Crystal  Symmetry  Theory  Transverse sound velocity [km s⁻¹]
orthorhombic AlCdAsSe  Pca21, no. 29  ML-r2SCAN  2.3
hexagonal Ga12Pt7Ba2  P-6, no. 174  ML-r2SCAN  1.9
Fr3MgH5  I4/mcm  ML-r2SCAN  1.4
orthorhombic InAl3Ti12C4  Cmcm, no. 63  ML-r2SCAN  4.6
La2Pd4AuAs3  P-4m2  ML-r2SCAN  1.7
tetragonal CsPrAs  I41md, no. 109  ML-r2SCAN  1.5
BaCaIr2Hf2  P4mm  ML-r²SCAN+rVV10  1.5
rhombohedral WRu3Pd14Cu7Ca28  R-3m, no. 166  ML-r2SCAN  2.2